Please note that all values here are machine-learned estimates of the indicated method's results, not actual calculations or measurements. Some random noise has been added.

If ML-estimated r2SCAN is used for F at an interstitial site at the buried interface of Gd3Si5-covered Si(110) (remark: an idealized interface), the resulting interfacial segregation energy (energy at the preferred interface site, taking the semiconductor interior as zero) is about -2.98 eV.
If ML-estimated HSE06 is used for the Hf interstitial added to a dopant-vacancy complex of composition Se3V in germanium (remark: all defects neutral), the resulting interstitial trapping energy is about 2.5 eV.
With exchange and correlation described by ML-estimated r2SCAN, the segregation energy per dopant atom for the Al_i defect at the junction of amorphous Hf0.5Zr0.5O1.45N0.36 and Si(001) (remark: an idealized interface; a learned potential made the glass) is -3.8 eV.
The ML-estimated HSE06 value of the total binding energy (neutral cluster relative to all its separate neutral parts, positive if bound) for a vacant site bordered by two As and one Te in substitutional positions in germanium is 5.2 eV.
Within ML-estimated r2SCAN, the interfacial work of separation (both surfaces relaxed, impurity retained by the one that binds it more strongly) for In(101) on Ti5Si3(10-10) (Mn5Si3 structure) with F impurities at 1.1e15 cm⁻² between them (remark: not checked against measurements) comes to 0.3 J/m2.
What does ML-estimated r2SCAN give for the bulk-to-interface segregation energy of a single N atom replacing Ge at the junction of Zr5Si3 and Ge(110) (remark: an idealized interface)? -3.15 eV.
The total complex binding energy (summed formation energies of the neutral constituents minus that of the neutral cluster) for a vacancy whose nearest neighbours include three Se and one As in Ge (Fd-3m), according to ML-estimated HSE06, is 8.09 eV.
The value we adopt for the ML-estimated HSE06 defect-defect binding energy of substitutional Si on the O site and substitutional Sn on the Sc site side by side in Sc2O3 (remark: all defects neutral) is about 3.3 eV.
The table lists the ML-estimated HSE06 neutral complex binding energy for a single F interstitial adjacent to one Sr atom in place of a host Si atom in SiGe (F-43m) as 1.3 eV.
With exchange and correlation described by ML-estimated HSE06, the pair binding energy for Co at an interstitial site immediately neighbouring an interstitial Ru atom in CdTe (F-43m) (remark: all defects neutral) is about 2.23 eV.
The ML-estimated r2SCAN value of the interface segregation energy (lowest-energy interface site minus semiconductor bulk site) for an interface between Sr (fcc) and Si(110) containing Sn on a host lattice site (remark: an idealized interface) is -1.2 eV.
ML-estimated r2SCAN+rVV10 | an overlayer of CuAu(101) on Ta2Si(112) (CuAl2 structure) with 1.3e15 B atoms per square centimetre at the buried interface (remark: this method has passed no lab check, and failed one on pairs that react) | separation energy per unit area (after relaxation, impurity kept on the side that minimizes the energy) | 2.3 J/m²
ML-estimated r2SCAN puts the relaxed separation energy per unit area for the Y(0001)/tetragonal zirconia-type ZrO2(001) stack with Cl impurities at 2.1e14 cm⁻² between the layers (remark: not checked against measurements) at 1.60 J/m2.
Method: ML-estimated HSE06; property: binding energy (neutral pair relative to its separate neutral parts, positive if bound); structure: a pair of adjacent defects in bulk 2H-MoS2 comprising the Ti interstitial and an extra Hf atom between lattice sites; value: 0.7 eV.
The impurity-modified work of separation obtained with ML-estimated r2SCAN for TeO2(101) (paratellurite structure) coated with Ag(001), with an amount of C equivalent to 0.20 ML at the boundary (remark: not checked against measurements) is 0.02 J/m2.
For W(110) on Mo-ended CuAl2-type Mo2B(001) with S at a dose of 6.5e14 cm^-2 where the two meet (remark: this method has passed no lab check, and failed one on pairs that react), the relaxed adhesion energy (work per area to split the interface, minimized over which surface keeps the impurity) expected from ML-estimated r2SCAN+rVV10 is 1.9 J/m².
Next is a vacancy on the B sublattice directly beside La occupying one B site in zinc-blende BAs, where ML-estimated HSE06 puts the association energy (energy released on pairing, with all species neutral) at about 3.5 eV.
The entry for a layer of Al(001) on a substrate of cubic perovskite-type SrVO3(110) with C at a dose of 1.1e15 cm^-2 sandwiched between them (remark: not checked against measurements) records the ML-estimated r2SCAN relaxed interfacial work of separation as 1.0 J/m².
